Q: What does ML-HSE06 with spin–orbit coupling give for a GaAs/In0.3125Al0.6875As0.8125P0.1875 heterostructure grown on GaAs(110) (remark: this method failed a lab check)?
A: The ΔE_v (first layer relative to the second layer) is 0.3 eV.

Q: What does ML-r2SCAN+rVV10 give for monolayer GaS on Td-WTe2?
A: The unrelaxed work of adhesion is 0.2 J m-2.

Task: estimate the ML-r²SCAN result for Ge2Si13Ti33 (#22).
Answer: K_0 143 GPa

Q: What does ML-r²SCAN give for the Pd(As) alloy at 650 K?
A: The GB segregation free energy is -0.6 eV.